Estimated by a model fitted to DFT

Task: estimate the surrogate HSE06 hybrid DFT result for a defect pair of a nitrogen dopant on an oxygen site and an oxygen monovacancy (N_O–V_O) in orthorhombic HfO2 (#29) (remark: shallow levels aren't counted).
Answer: ε(0/1+) − E_v 4.08 eV

Q: What does ML-estimated HSE06 hybrid DFT give for a defect pair of a chlorine dopant on an oxygen site and a phosphorus dopant on an aluminum site (Cl_O–P_Al) in sapphire (Al2O3) (remark: shallow levels aren't counted)?
A: The ε(5−/3−) − E_v is 7.92 eV.

Task: estimate the estimated HSE06 hybrid DFT result for N on O's site next to interstitial N in α-SnO (P4/nmm).
Answer: E_bind for (N_O-N_i) (q = 0) formed from N_O (q = -1) + N_i (q = +1) (energy released on pairing) 1.05 eV

Q: What does ML-estimated r2SCAN meta-GGA give for vacancy-mediated indium diffusion on the silicon sublattice in hexagonal SiC (#186) (4H, charge state 0)?
A: The migration barrier is 5.77 eV.

Task: estimate the ML-estimated HSE06 hybrid DFT result for a defect pair of a hafnium dopant on a zinc site and a rhenium dopant on a zinc site (Hf_Zn–Re_Zn) in zinc blende ZnSe.
Answer: E_bind for neutral pair from neutral constituents (energy released on pairing) 0.43 eV

Task: estimate the ML-predicted HSE06 hybrid DFT result for a defect pair of a hafnium dopant on a silicon site and the copper interstitial (Hf_Si–Cu_i) in zinc blende SiGe (#216) (an ordered alloy).
Answer: E_bind for E_F at midgap (energy released on pairing) 0.29 eV

Task: estimate the ML-r2SCAN meta-GGA result for vacancy-mediated titanium diffusion on the silicon sublattice in orthorhombic NiSi (#62) (orthorhombic).
Answer: migration barrier 1.62 eV

Task: estimate the ML-predicted HSE06 hybrid DFT result for a defect pair of a hafnium dopant on a copper site and an iodine dopant on an oxygen site (Hf_Cu–I_O) in cuprite Cu2O.
Answer: E_bind for (Hf_Cu-I_O) (q = +1) formed from Hf_Cu (q = +1) + I_O (q = 0) (energy released on pairing) 0.45 eV

Q: What does estimated HSE06 hybrid DFT give for a defect pair of a molybdenum dopant on an aluminum site and the vanadium interstitial in wurtzite AlN?
A: The E_bind for (Mo_Al-vanadium_i) (q = +4) formed from Mo_Al (q = +2) + vanadium_i (q = +2) (energy released on pairing) is -1.33 eV.

Q: What does ML-estimated HSE06 hybrid DFT give for a defect pair of a lithium dopant on a silicon site and the manganese interstitial (Li_Si–Mn_i) in tetragonal ZrSiO4 (#141)?
A: The E_bind for neutral pair from neutral constituents (energy released on pairing) is 7.58 eV.

Q: What does ML-HSE06 hybrid DFT give for a defect pair of the beryllium interstitial and the vanadium interstitial in monoclinic Ga2O3?
A: The E_bind for (Be_i-vanadium_i) (q = +4) formed from Be_i (q = +2) + vanadium_i (q = +2) (energy released on pairing) is -1.1 eV.

Q: What does estimated HSE06 hybrid DFT give for interstitial ruthenium (Ru_i) diffusion in tetragonal InGaAs2 (#115) (ordered zinc-blende, charge state +1)?
A: The migration barrier is 0.6 eV.